A fitted model's guesses for materials that may not exist:

- amorphous SiO2/HfO2 interface modified by an oxide layer of 75 at.% P and 25 at.% Tl on a cation basis: ML-r2SCAN (remark: a learned potential made the glass; this method failed a lab check; the HfO2 is largely crystalline) threshold-voltage change (ΔVTH) -0.810 V
- amorphous SiO2/HfO2 interface modified by an oxide layer of 50 at.% Cs and 50 at.% La on a cation basis: ML-r2SCAN (remark: a learned potential made the glass; this method failed a lab check; the HfO2 is largely crystalline) threshold-voltage change (ΔVTH) -1.346 V
- amorphous SiO2/HfO2 with an oxide layer of 75% Tl and 25% Sr: ML-r2SCAN (remark: a learned potential made the glass; this method failed a lab check; the HfO2 is largely crystalline) threshold-voltage change (ΔVTH) -1.179 V
- amorphous SiO2/HfO2 interface modified by an oxide layer of 75 at.% Dy and 25 at.% In on a cation basis: ML-r2SCAN (remark: a learned potential made the glass; this method failed a lab check; the HfO2 is largely crystalline) threshold-voltage change (ΔVTH) -0.316 V
- amorphous SiO2/HfO2 interface modified by an oxide layer of 75 at.% Mo and 25 at.% Mg on a cation basis: ML-r2SCAN (remark: a learned potential made the glass; this method failed a lab check; the HfO2 is largely crystalline) threshold-voltage change (ΔVTH) -0.246 V
- amorphous SiO2/HfO2 stack with a layer of titanium oxide at a cation areal density of 3.6×10¹⁴ cm⁻²: ML-r2SCAN (remark: a learned potential made the glass; this method failed a lab check; the HfO2 is largely crystalline) threshold-voltage change (ΔVTH) -0.090 V
- amorphous SiO2/HfO2 stack with a layer of actinium oxide at a cation areal density of 10.9×10¹⁴ cm⁻²: ML-r2SCAN (remark: a learned potential made the glass; this method failed a lab check; the HfO2 is largely crystalline) threshold-voltage change (ΔVTH) -0.599 V
- amorphous SiO2/HfO2 interface modified by an oxide layer of 75 at.% Ti and 25 at.% Ga on a cation basis: ML-r2SCAN (remark: a learned potential made the glass; this method failed a lab check; the HfO2 is largely crystalline) threshold-voltage change (ΔVTH) -0.010 V
- amorphous SiO2/HfO2 with an oxide layer of 50% In and 50% Pr: ML-r2SCAN (remark: a learned potential made the glass; this method failed a lab check; the HfO2 is largely crystalline) threshold-voltage change (ΔVTH) -0.409 V
- amorphous SiO2/HfO2 interface modified by an oxide layer of 50 at.% Po and 50 at.% Tm on a cation basis: ML-r2SCAN (remark: a learned potential made the glass; this method failed a lab check; the HfO2 is largely crystalline) threshold-voltage change (ΔVTH) -0.720 V
- amorphous SiO2/HfO2 interface modified by an oxide layer of 50 at.% Sc and 50 at.% Ti on a cation basis: ML-r2SCAN (remark: a learned potential made the glass; this method failed a lab check; the HfO2 is largely crystalline) threshold-voltage change (ΔVTH) -0.070 V
- amorphous SiO2/HfO2 interface modified by an oxide layer of 75 at.% Dy and 25 at.% Ra on a cation basis: ML-r2SCAN (remark: a learned potential made the glass; this method failed a lab check; the HfO2 is largely crystalline) threshold-voltage change (ΔVTH) -0.604 V
- amorphous SiO2/HfO2 interface modified by an oxide layer of 75 at.% Lu and 25 at.% Rb on a cation basis: ML-r2SCAN (remark: a learned potential made the glass; this method failed a lab check; the HfO2 is largely crystalline) threshold-voltage change (ΔVTH) -0.685 V
- amorphous SiO2/HfO2 interface modified by an oxide layer of 50 at.% Al and 50 at.% Nd on a cation basis: ML-r2SCAN (remark: a learned potential made the glass; this method failed a lab check; the HfO2 is largely crystalline) threshold-voltage change (ΔVTH) -0.307 V
- amorphous SiO2/HfO2 stack with a layer of radium oxide at a cation areal density of 3.6×10¹⁴ cm⁻²: ML-r2SCAN (remark: a learned potential made the glass; this method failed a lab check; the HfO2 is largely crystalline) threshold-voltage change (ΔVTH) -1.120 V
- amorphous SiO2/HfO2 interface modified by an oxide layer of 75 at.% V and 25 at.% Ge on a cation basis: ML-r2SCAN (remark: a learned potential made the glass; this method failed a lab check; the HfO2 is largely crystalline) threshold-voltage change (ΔVTH) -0.189 V
- amorphous SiO2/HfO2 with an oxide layer of 50% Mg and 50% Yb, at 10.9×10¹⁴ cations/cm²: ML-r2SCAN (remark: a learned potential made the glass; this method failed a lab check; the HfO2 is largely crystalline) threshold-voltage change (ΔVTH) -0.306 V
- amorphous SiO2/HfO2 interface modified by an oxide layer of 75 at.% U and 25 at.% Li on a cation basis: ML-r2SCAN (remark: a learned potential made the glass; this method failed a lab check; the HfO2 is largely crystalline) threshold-voltage change (ΔVTH) -0.427 V
- amorphous SiO2/HfO2 interface modified by an oxide layer of 75 at.% Be and 25 at.% Sr on a cation basis: ML-r2SCAN (remark: a learned potential made the glass; this method failed a lab check; the HfO2 is largely crystalline) threshold-voltage change (ΔVTH) -0.315 V
- amorphous SiO2/HfO2 stack with a layer of cerium oxide at a cation areal density of 3.6×10¹⁴ cm⁻²: ML-r2SCAN (remark: a learned potential made the glass; this method failed a lab check; the HfO2 is largely crystalline) threshold-voltage change (ΔVTH) -0.486 V
- amorphous SiO2/HfO2 with a dipole layer of Al oxide: ML-r2SCAN (remark: a learned potential made the glass; this method failed a lab check; the HfO2 is largely crystalline) threshold-voltage change (ΔVTH) 0.200 V
- amorphous SiO2/HfO2 interface modified by an oxide layer of 75 at.% Sn and 25 at.% Gd on a cation basis: ML-r2SCAN (remark: a learned potential made the glass; this method failed a lab check; the HfO2 is largely crystalline) threshold-voltage change (ΔVTH) -0.120 V
- amorphous SiO2/HfO2 with an oxide layer of 50% Pm and 50% Pr: ML-r2SCAN (remark: a learned potential made the glass; this method failed a lab check; the HfO2 is largely crystalline) threshold-voltage change (ΔVTH) -0.593 V
- amorphous SiO2/HfO2 with an oxide layer of 50% Ge and 50% Zr: ML-r2SCAN (remark: a learned potential made the glass; this method failed a lab check; the HfO2 is largely crystalline) threshold-voltage change (ΔVTH) -0.083 V